Surrogate-model predictions

SrTiO3(110) grown on Cu2ZnSnSe4(100) was studied in ML-r2SCAN+rVV10, where its interfacial work of separation equals 0.35 J m-2. Pnma BeAl2O4(100) on P63/mmc MoTe2(0001) was studied in ML-r2SCAN+rVV10, where its interfacial work of separation equals 0.48 J m-2. Sr2Nb2O7(010) grown on CaS(100) was studied in ML-r2SCAN+rVV10, where its interfacial work of separation equals 0.57 J m-2. Within ML-r2SCAN+rVV10, P6/mmm LaGa2(0001) on R-3m KNdS2(0001) (remark: this method failed a lab check: work of separation) is found to have an interfacial work of separation of 0.72 J m-2. LiZn(111) grown on Cs2GeF6(111) was studied in ML-r2SCAN+rVV10 (remark: this method failed a lab check: work of separation), where its interfacial work of separation equals 0.45 J m-2. Within ML-r2SCAN+rVV10, Si(100) grown on SrN2O6(100) is found to have an interfacial work of separation of 1.58 J m-2. CoGa3(100) grown on HoTe(100) was studied in ML-r2SCAN+rVV10, where its interfacial work of separation equals 1.73 J m-2. TiTc(110) grown on CaF2(110) was studied in ML-r2SCAN+rVV10 (remark: this method failed a lab check: work of separation), where its interfacial work of separation equals 0.65 J m-2. Within ML-r2SCAN+rVV10, Nb3B2(100) grown on SrGd2O4(100) (remark: this method failed a lab check: work of separation) is found to have an interfacial work of separation of 2.01 J m-2. Im-3m Mo(111) on Ibam Ti6Ge5(011) was studied in ML-r2SCAN+rVV10, where its interfacial work of separation equals 4.13 J m-2. Within ML-r2SCAN+rVV10, Fm-3m Ba2MgWO6(100) on Fd-3m C(100) is found to have an interfacial work of separation of 3.05 J m-2. Within ML-r2SCAN+rVV10, YNi2(110) grown on NiAs(10-10) is found to have an interfacial work of separation of 3.24 J m-2. CrO2(110) grown on Zr3Te(101) was studied in ML-r2SCAN+rVV10, where its interfacial work of separation equals 3.6 J m-2. Pm-3n Nb3Au(111) on Fm-3m Na2Se(111) was studied in ML-r2SCAN+rVV10 (remark: this method failed a lab check: work of separation), where its interfacial work of separation equals 0.97 J m-2. Pm(0001) grown on TiRe(100) was studied in ML-r2SCAN+rVV10, where its interfacial work of separation equals 3.77 J m-2. BiI3(01-12) grown on Bi2Te2Se(0001) was studied in ML-r2SCAN+rVV10, where its interfacial work of separation equals 0.19 J m-2.